Estimates, from a fitted model

Columns: ML-estimated band gap E_g [eV]; ML-estimated thermal conductivity κ [W/(m K)]; ML-estimated formation enthalpy [eV/atom]; ML-estimated mean atomic volume [Å³]; ML-estimated nanoindentation hardness [GPa]
Ag₃FO₀.₉₈S₀.₀₂ is 1.63 1.04 -0.54 15.3 1.2
Eu₉I₉W₄O₂₀ is 2.05 2.10 -2.6 19.6 4.5
Al0.06Mo0.94Se2 is 1.42 19.4 -0.78 20 3.7
Co2Nb2Se0.28O6.72 (C2/m) is 2.01 1.95 -2.2 11.8 7.6
Na₃Fe₅As₈O₂₉ is 2.40 3.97 -1.6 12.9 5.9
Sr2Pd0.91Fe0.09O3 is 1.36 3.25 -2.4 14.9 6.6
Sn₂NBr₅ is 2.41 1.05 -0.62 30 1.1
Sr₂LiGa₃I₁₀O₃₃ is 4.22 1.08 -1.0 15.1 3.1
CrAg(AsS₃)₂ is 1.29 1.09 -0.34 21 1.5
Li₄S₄Si is 4.32 2.84 -1.4 18.1 2.2
BaZnS2 (Pmc21) is 3.36 1.33 -1.7 24 2.6
SrCdSiSe₄ is 2.91 0.78 -1.1 27 2.3
In0.1Ga0.9P is 2.24 23.9 -0.50 21 8
CeEuMn₂W₂O₁₁ is 2.37 2.39 -2.7 12.7 7.1
Mn₀.₂Sn₀.₈O₂ (#136) is 2.95 21.8 -1.9 11.4 12
ZnP0.8S3As0.2 is 2.77 1.54 -0.57 22 2.7
Na₂SeCr₂O₆ is 2.89 2.13 -2.0 12.1 5.4
Cs₂AgLaCl₆ is 5.08 0.418 -2.2 32 0.9
TbBrO is 5.28 3.14 -3.3 20 2.8
KLaSiS₄ (#19) is 3.90 1.15 -1.7 25 2.3
InO1.75H0.25 is 3.23 6.8 -1.8 11.8 7.5
Ce0.98Nd0.02O1.95 (Fm-3m) is 3.24 10.4 -3.8 13.3 9
SiBiS₃ is 1.33 1.14 -0.58 24 1.6
CuCl₂O₄ (#227) is 2.56 2.19 -0.19 14.8 2.1